Within ML-DFT-r2SCAN, Si (111) with a ScB2 overlayer, with Te segregated at the interface is found to have a specific interfacial energy of 1.31 J/m2.

CuGaMn4Te8 (F-43m, No. 216) was studied in ML-r2SCAN+rVV10, where its incompressibility equals 53 GPa.

Within ML-r2SCAN on a learned potential's paths, migration of the Ge interstitial in NiGe2 (I4/mcm, No. 140) (path: the easiest) is found to have a migration barrier of 0.09 eV.

Within ML-DFT-r2SCAN, crystalline W3Rh on amorphous SiO2 (remark: a learned potential made the glass) is found to have a work of separation with slabs frozen at the interface geometry of 1.64 J/m2.

Within ML-DFT-r2SCAN, Zr2Ag4Sc3 (Fm-3m, No. 225) is found to have a Drude plasma frequency of 2.70 eV.

Within ML-DFT-r2SCAN, a dilute Nb solute in Sb (I41/amd) is found to have a heat of solution with respect to the pure elemental solute of 0.98 eV.

The (100) facet of Tl2SnO3 (P21, No. 4) was studied in ML-r2SCAN+rVV10, where its VBM depth below vacuum equals 5.23 eV.

amorphous Ge23Pb59Te18 was studied in ML-DFT-r2SCAN (remark: a learned potential made the glass), where its static k value equals 32.7.